Surrogate-model predictions

At the ML-estimated HSE06 level, the H_i defect in the first coordination shell of the As-on-Al substitution in θ-Al2O3 [C2/m] (remark: shallow levels aren't counted) shows a E(+1/-1) − E_VBM of 4.38 eV.
At the surrogate HSE06 level, the Fe_C-Ge_Si complex in 4H-SiC (remark: shallow levels aren't counted) shows a ε(+1/0) above the valence band maximum of 1.38 eV.
At the estimated HSE06 level, a single Be atom replacing Hf in the first coordination shell of a vacancy left by a missing O atom in ferroelectric orthorhombic HfO2 (remark: shallow levels aren't counted) shows a ε(-1/-2) above the valence band maximum of 4.76 eV.
At the ML-predicted HSE06 level, an extra Cl atom between lattice sites directly beside the Cr_i defect in silicon shows an association energy for Cl_i(0) + Cr_i(+1) → Cl_i–Cr_i(+1) of 0.93 eV.